Machine-learning estimates, not calculations

F-43m InAs(100) on I-42d AgGaSe2(101) was studied in estimated r2SCAN+rVV10, where its separation work equals 0.8 J m⁻².
Within estimated r2SCAN+rVV10, Pa-3 PdAs2(111) on top of R-3c Al2O3(0001) (remark: this method failed a lab check: work of separation) is found to have a separation work of 0.9 J m⁻².
R3m NiS(11-20) on R-3 BiI3(01-12) was studied in estimated r2SCAN+rVV10 (remark: this method failed a lab check: work of separation), where its separation work equals 0.4 J m⁻².
Fddd InOF(101) on top of C2/m SrBi2O4(100) was studied in estimated r2SCAN+rVV10, where its separation work equals 0.5 J m⁻².
Within estimated r2SCAN+rVV10, P4/mmm CuAu(001) on top of Fd-3m LaMg2(100) is found to have a separation work of 3.1 J m⁻².
Within estimated r2SCAN+rVV10, Pbam Y4C5(110) on top of P-3m1 TiTe2(0001) is found to have a separation work of 1.2 J m⁻².
Fm-3m Co2FeAl(100) on top of P-43m Cu3VSe4(100) was studied in estimated r2SCAN+rVV10 (remark: this method failed a lab check: work of separation), where its separation work equals 1.7 J m⁻².
Within estimated r2SCAN+rVV10, a Ni(001)/NbO(110) (niobium monoxide type) stack (remark: this method has passed no lab check, and failed one on pairs that react) is found to have an ideal work of separation (W_sep) of 3.8 J m⁻².
Within estimated r2SCAN+rVV10, P63/mmc Zr(0001) on top of Im-3m Nb(110) is found to have a separation work of 4 J m⁻².
F-43m BN(110) on top of I41/a BaWO4(101) was studied in estimated r2SCAN+rVV10, where its separation work equals 0.6 J m⁻².
Within estimated r2SCAN+rVV10, Pm-3m CsHgF3(100) on top of P-3m1 BaMg2Sb2(10-11) is found to have a separation work of 2.3 J m⁻².
P6/mmm ScB2(10-11) on top of Pa-3 PdAs2(110) was studied in estimated r2SCAN+rVV10, where its separation work equals 2.4 J m⁻².